Calculated results with some random noise added

crystal & space group & case & method & remark & result \\
\hline
wurtzite GaN & P63mc & substitutional Fe on the Ga site in the first coordination shell of Mg substituting for Ga & approximate HSE06 & - & 0/-1 level, VBM-referenced 0.16 eV \\
monoclinic HfO2 & - & Y-on-Hf substitution and the Cu_i defect side by side & approximate HSE06 & - & binding energy associated with Y_Hf(-1) + Cu_i(-1) → Y_Hf–Cu_i(-2) -0.07 eV \\
4H-silicon carbide & P63mc, #186 & vanadium atom occupying a Si lattice site neighboring a Sc atom occupying a Si lattice site & approximate HSE06 & - & pair binding energy for EF at midgap (isolated defects minus complex) 0.25 eV \\
monoclinic Ga2O3 & - & 1NN complex of Li occupying one Ga site with Zr at a site normally held by Ga & approximate HSE06 & - & +2/+1 level relative to the VBM 0.48 eV \\
α-SnO & P4/nmm & nearest-neighbour pair of a single F atom replacing O and the N_O substitutional defect & approximate HSE06 & - & binding energy (positive if they attract) (F_O(+1) + N_O(-1) → F_O–N_O(0)) 0.09 eV \\
InGaAs2 & P-4m2 & Na on interstitial sites in charge state +1, ordered zinc-blende & approximate r2SCAN & - & hopping barrier for long-range diffusion (within the (0 0 1) plane) 0.79 eV \\
NiSi2 & Fm-3m & Pt_Ni + V_Ni complex, fluorite-type & approximate r2SCAN & In r2SCAN the search met a form with two or more host atoms on other elements' sites, 3.0 eV under the path's top; The r2SCAN search in 96 sites also met a path whose top is at only about 2.9 eV & diffusion barrier (in all three dimensions) 4.13 eV \\
bixbyite Sc2O3 & - & Sc-site B with an adjacent Sc vacancy with charge -3 & approximate HSE06 & - & migration enthalpy (in all three dimensions) 2.63 eV \\
tungstenite (WS2) & P63/mmc & S monovacancy next to the S vacancy & approximate HSE06 & - & binding energy of the pair in charge state -1 0.46 eV \\
cassiterite (SnO2) & - & indium at a tin site paired with zinc at a tin site & approximate HSE06 & the host may rearrange around In_Sn–Zn_Sn(0); the host may rearrange around In_Sn–Zn_Sn(-1) & location of ε(0/-1) above the valence band edge 1.05 eV \\
Hf0.5Zr0.5O2 in hafnia's polar orthorhombic form, with Hf and Zr in alternate (001) planes & - & Si on Hf's site next to Ta on Hf's site & approximate HSE06 & - & energy gain upon Si_Hf(+1) + Ta_Hf(+1) → Si_Hf–Ta_Hf(+2) 0.11 eV \\
wurtzite ZnO & - & missing oxygen atom beside gallium in place of one zinc atom & approximate HSE06 & - & binding energy (positive if they attract) (Fermi level at the valence band's top) -0.98 eV \\
zinc-blende GaSb & - & Li in interstitial configuration carrying total charge +1 & approximate r2SCAN & - & rate-limiting migration barrier (in all three dimensions) 0.19 eV \\
zinc-blende GaAs & - & Be_Ga-Cu_Ga complex & approximate HSE06 & - & binding energy (positive if they attract) (Be_Ga(-1) + Cu_Ga(-1) → Be_Ga–Cu_Ga(-2)) -0.43 eV \\
zinc-blende GaP & - & nearest-neighbor pair of a vacant phosphorus site and a vacancy on the gallium site & approximate HSE06 & the host may rearrange around v_Ga–v_P(-4); v_Ga can rearrange into a lower defect; v_P(-3) can rearrange into a lower defect; v_P can rearrange into a lower defect; a lower state of v_P(-3) may be missing & equilibrium binding energy at the conduction band's bottom 0.38 eV \\
Si2N2O & Cmc21 & carbon migration by the interstitial mechanism, orthorhombic, charge 0 & approximate r2SCAN & At the highest saddle the closed shell isn't the lowest electronic state & diffusion barrier (in all three dimensions) 3.56 eV \\
bixbyite In2O3 & Ia-3 & In vacancy beside N replacing an O atom & approximate HSE06 & - & transition level above valence band (+4/+2) 1.24 eV \\
germanium & - & C_Ge-N_Ge pair & approximate HSE06 & - & complex binding energy for total charge 0 0.43 eV \\
cubic BAs & - & silicon atom occupying an arsenic site next to a vacancy on the arsenic site & approximate HSE06 & Si_As–v_As(+1) can rearrange into a lower defect; Si_As–v_As(0) can rearrange into a lower defect; at or just beyond a band edge in HSE06 & +1/0 level, VBM-referenced -0.18 eV \\
bulk 2H-MoS2 & - & Cl in place of one S atom beside Cl replacing a S atom & approximate HSE06 & - & ε(+1/0) referenced to the valence band edge 0.23 eV \\
hafnon, HfSiO4 & - & nearest-neighbour pair of an extra H atom between lattice sites and Ti occupying one Hf site & approximate HSE06 & - & binding energy (positive if they attract) (Fermi level at the conduction band's bottom) -0.61 eV \\
rhombohedral LaAlO3 & R-3c & Ca atom occupying a La site next to a missing O atom & approximate HSE06 & - & neutral binding energy 4.07 eV \\
diamond cubic Si & - & nearest-neighbor pair of a Na atom at an interstitial site and a C atom occupying a Si site & approximate HSE06 & the host may rearrange around C_Si–Na_i(-1) & transition level below conduction band (+1/-1) 0.12 eV \\
monoclinic ZrO2 & - & complex of Al substituting for Zr and the H interstitial at nearest-neighbour separation & approximate HSE06 & - & energy released by the reaction Al_Zr(-1) + H_i(-1) → Al_Zr–H_i(-2) 0 eV \\